# Neural-network predictions for possibly hypothetical materials

[ML-HSE06] La2SiO5 (C2/c): high-frequency dielectric constant = 3.26
[ML-r2SCANh] AlAs3O6 (Cmc2_1): high-frequency dielectric constant = 3.23